1. ZrCu2Se2S (space group C2/m): ML-r2SCAN+rVV10 energy of formation -0.91 eV/atom
2. Na6(PO4)2·H2O (space group C2/c), temperature: 300 K: ML-r²SCAN isotopically pure lattice thermal conductivity 1.31 W/(m K)
3. TaFe16Rh4W3 (space group Immm): ML-r²SCAN plasma frequency 2.86 eV
4. ScInTe3 (space group Fddd): ML-r²SCAN bulk modulus 30.3 GPa
5. Sc2MgCrC (space group P4/mmm), (110) surface: ML-PBEsol work function 3.29 eV
6. a-Bi-Al-Sr-O-N (cation ratio Bi:Al:Sr = 42:40:18, N/(N+O) = 0.16): ML-r²SCAN (remark: a learned potential made the glass) static dielectric constant 15.2
7. Mg5Sc9Ga6Cu4 (space group P-6m2): ML-r²SCAN bulk modulus 75 GPa
8. Sr2Cu2HF9 (space group P21): ML-r²SCAN static permittivity 8.0